Ru(0001) on TiSi-ended Ti5Si3(10−11) (Mn5Si3 structure)
functional: ML-r2SCAN+rVV10
remark: this method failed a lab check
W_sep: 4.6 J/m²

Ce(001) on ZrO2(210) (polar orthorhombic hafnia structure)
functional: ML-r2SCAN+rVV10
remark: this method failed a lab check
W_sep: 1.7 J/m²

Ca-ended CaSnO3(010) covered by Cd(0001)
functional: ML-r2SCAN+rVV10
remark: this method failed a lab check
W_sep: 0.7 J/m²

Pt2Si(112) covered by Ba(110)
functional: ML-r2SCAN+rVV10
remark: this method failed a lab check
W_sep: 2.5 J/m²

CaF2(111) covered by Cr(110)
functional: ML-r2SCAN+rVV10
remark: this method failed a lab check
W_sep: 0.6 J/m²

β-gallia-type Al2O3(100) covered by K(110)
functional: ML-r2SCAN+rVV10
remark: this method failed a lab check
W_sep: 0.2 J/m²

SrMoO3(110) covered by RuAl(110)
functional: ML-r2SCAN+rVV10
remark: this method failed a lab check
W_sep: 2.2 J/m²

NbSi2(0001) covered by Pt3Sn(111)
functional: ML-r2SCAN+rVV10
remark: this method failed a lab check
W_sep: 3.8 J/m²

LiGaO2(010) covered by Al(111)
functional: ML-r2SCAN+rVV10
remark: this method failed a lab check
W_sep: 1.6 J/m²

Au(001) on TiAl-ended Ti3AlC(111) (antiperovskite structure)
functional: ML-r2SCAN+rVV10
remark: this method failed a lab check
W_sep: 4.1 J/m²

TiAl-ended Ti3AlN(001) covered by CuAu(101)
functional: ML-r2SCAN+rVV10
remark: this method failed a lab check
W_sep: 3.2 J/m²

KCl(001) covered by Pt(111)
functional: ML-r2SCAN+rVV10
remark: this method failed a lab check
W_sep: 0.5 J/m²

Pt(111) on MoSi-ended Mo3Si(001) (A15 structure)
functional: ML-r2SCAN+rVV10
remark: this method failed a lab check
W_sep: 4.7 J/m²

α-silicon nitride-type Si3N4(0001) covered by CuAu(101)
functional: ML-r2SCAN+rVV10
remark: this method failed a lab check
W_sep: 1.5 J/m²

Si-ended W5Si3(110) covered by Sn(100)
functional: ML-r2SCAN+rVV10
remark: this method failed a lab check
W_sep: 1.4 J/m²

ZrO2-ended BaZrO3(001) covered by Ag(111)
functional: ML-r2SCAN+rVV10
remark: this method failed a lab check
W_sep: 0.8 J/m²

LiTaO3(10−10) covered by Bi(0001)
functional: ML-r2SCAN+rVV10
remark: this method failed a lab check
W_sep: 0.3 J/m²

IrO2(110) covered by Bi(0001)
functional: ML-r2SCAN+rVV10
remark: this method failed a lab check
W_sep: 1.6 J/m²

Ti-ended Ti2AlC(0001) covered by Au(111)
functional: ML-r2SCAN+rVV10
remark: this method failed a lab check
W_sep: 4.4 J/m²

LaScO3(001) covered by Pt3Sn(111)
functional: ML-r2SCAN+rVV10
remark: this method failed a lab check
W_sep: 1.3 J/m²

Ti5Si3(10−10) covered by Ta(110)
functional: ML-r2SCAN+rVV10
remark: this method failed a lab check
W_sep: 4.5 J/m²

Sn-ended SrSnO3(010) covered by Ir(001)
functional: ML-r2SCAN+rVV10
remark: this method failed a lab check
W_sep: 2.3 J/m²

BaSO4(100) covered by Au(111)
functional: ML-r2SCAN+rVV10
remark: this method failed a lab check
W_sep: 0.4 J/m²

Cd(0001) on W2C(111) (ζ-Fe2N structure)
functional: ML-r2SCAN+rVV10
remark: this method failed a lab check
W_sep: 2.2 J/m²